ML-r²SCAN+rVV10 predicts that MnAl7Te7As (space group C2) has an estimated band gap Eg of 1.73 eV. ML-r2SCAN meta-GGA predicts that MnCoNi2Pd (space group R3m) has an estimated band gap Eg of 0.00 eV. ML-r2SCAN meta-GGA predicts that monoclinic ZrVMn₁₁ (space group Cm, no. 8) has an estimated band gap Eg of 0.00 eV. ML-r2SCAN meta-GGA predicts that trigonal Mn₄RuW₇ (space group P3̄m1, no. 164) has an estimated band gap Eg of 0.00 eV. ML-r²SCAN+rVV10 predicts that monoclinic SrAsF (space group P2₁/m, no. 11) has an estimated band gap Eg of 0.00 eV. ML-r²SCAN+rVV10 gives orthorhombic Cs₂CrSe₃ (space group Cmcm, no. 63) an estimated band gap Eg of 0.00 eV. ML-r2SCAN meta-GGA predicts that monoclinic Ca₇CrFeSiN₈ (space group C2, no. 5) has an estimated band gap Eg of 0.43 eV. ML-r²SCAN+rVV10 gives tetragonal HfNb₂Bi (space group P4₂/mmc, no. 131) an estimated band gap Eg of 0.00 eV. ML-r2SCAN meta-GGA gives rhombohedral CaBaPt₁₀In₂ (space group R3̄, no. 148) an estimated band gap Eg of 0.00 eV. ML-r2SCAN meta-GGA gives Hf5Zr18Ir2N6 (space group C2/m) an estimated band gap Eg of 0.00 eV. ML-r2SCAN meta-GGA predicts that monoclinic BaCa₂Au₂ (space group P2₁/m, no. 11) has an estimated band gap Eg of 0.00 eV. ML-r2SCAN meta-GGA predicts that tetragonal KMn₂Cu₂AsSe₂ (space group P4mm, no. 99) has an estimated band gap Eg of 0.42 eV. ML-r2SCAN meta-GGA gives orthorhombic RbSrVO₄ (space group Cmcm, no. 63) an estimated band gap Eg of 4.11 eV. ML-r2SCAN meta-GGA gives monoclinic Bi₂ScRh₅ (space group P2₁, no. 4) an estimated band gap Eg of 0.00 eV. ML-r2SCAN meta-GGA gives orthorhombic SnAt (space group Fddd, no. 70) an estimated band gap Eg of 0.21 eV. ML-r2SCAN meta-GGA predicts that Ni7YS16 (space group R-3) has an estimated band gap Eg of 0.00 eV. ML-r2SCAN meta-GGA gives orthorhombic NiRu₃Al₄ (space group Pmmm, no. 47) an estimated band gap Eg of 0.00 eV. ML-r2SCAN meta-GGA predicts that Ho2Mn3As18Rh3 (space group C2/m) (remark: 4f levels left out) has an estimated band gap Eg of 0.00 eV. ML-r²SCAN+U gives Rb3Ce(AsO4)2 (space group P-1) an estimated band gap Eg of 1.86 eV. ML-rev-vdW-DF2 gives TlBi(CO3)2 (space group P21) an estimated band gap Eg of 3.51 eV. ML-r2SCAN meta-GGA gives orthorhombic LiBa₃Ni₂N₃ (space group Cccm, no. 66) an estimated band gap Eg of 0.00 eV. ML-DFT (PBEsol) predicts that rhombohedral Ni₃In₂O₂ (space group R3̄m, no. 166) has an estimated band gap Eg of 0.00 eV. ML-r2SCAN meta-GGA gives orthorhombic SrPd₂In (space group Pna2₁, no. 33) an estimated band gap Eg of 0.00 eV. ML-r2SCAN meta-GGA gives tetragonal Th₂Pt₂In (space group P4/mbm, no. 127) an estimated band gap Eg of 0.00 eV. ML-r2SCAN meta-GGA predicts that HfZnFeW3 (space group P-6m2) has an estimated band gap Eg of 0.00 eV. ML-r²SCAN+rVV10 gives Ba9Sr3Sb6Rh2O30 (space group P21/c) an estimated band gap Eg of 1.73 eV. ML-r2SCAN meta-GGA gives monoclinic Cs₂SrHf₂O₆ (space group P2₁/c, no. 14) an estimated band gap Eg of 4.21 eV. ML-r2SCAN meta-GGA gives monoclinic Sr₃AlCuNiAu₅ (space group P2₁/m, no. 11) an estimated band gap Eg of 0.00 eV. ML-r²SCAN+rVV10 predicts that NaCrO4 (space group C2/m) has an estimated band gap Eg of 2.15 eV. ML-r²SCAN+rVV10 gives monoclinic Li₂BiNbO₆ (space group P2/c, no. 13) an estimated band gap Eg of 2.03 eV. ML-r²SCAN+rVV10 gives monoclinic HfVMoSeS₄ (space group C2/m, no. 12) an estimated band gap Eg of 0.30 eV. ML-r2SCAN meta-GGA gives Yb2NiOsO6 (space group C2/m) an estimated band gap Eg of 0.00 eV.